Estimates, from a fitted model

# ML-estimated band gap [eV]; ML-estimated formation enthalpy [eV/at.]
lithium holmium aluminum sulfide Li3Ho2Al3S9 = 3.5 -1.74
ZnS0.9Te0.1 = 3.2 -1.00
Cs3Ta2AsSe11 = 1.5 -0.83
Pbam Pb0.98Ca0.02HfO3 = 3.5 -2.73
Sr2Dy2Se3O2 = 2.8 -2.81
BaV1.6As0.4Ni2O8 = 2.2 -2.19
Mn1.55Co1.45TeO6 = 2.3 -1.59
TbB5BrO11 = 4.8 -2.55
Na0.9Li0.1NO3 = 4.2 -0.99
Nb3BrO7 = 2.9 -2.65
Rb2ZnGeSe4 (Pmn21, no. 31) = 2.4 -0.98
GeCd0.1As2Zn0.9 = 1.1 -0.21
BaPdI3.6Br0.4O12 = 2.1 -0.74
Ba1.25Sr0.75NiWO6 = 3.1 -2.61
AsPbO3 (P21/c, no. 14) = 3.5 -1.39
strontium calcium oxide Sr0.7Ca0.3O = 5.9 -3.14
Hg3FeS4Cl (P63mc, no. 186) = 1.7 -0.45
gallium indium sulfide Ga0.98In0.02S (P63/mmc, no. 194) = 2.5 -1.07
Sr2Ge0.1Si0.9Se4 = 2.7 -1.59
Na2Li2FeGe5S13 = 2.1 -0.77
Cu3NbS3.68Se0.32 = 2.5 -0.70
thallium cerium praseodymium sulfide TlCe0.94Pr0.06S3 = 1.7 -1.38
silver yttrium selenide AgYSe2 = 1.9 -1.39
MnS0.9Te8.1 = 0.69 -0.13